Calculated results with some random noise added

We ran approximate HSE06 on the +2 state of Ca atom at an interstitial site in HfO2 (polar orthorhombic) (remark: r2SCAN's barrier changed by +0.47 eV from the smaller supercell to the larger, so it may not be converged in the cell's size) and found that its activation energy for migration (along [0 0 1]) is 1.97 eV.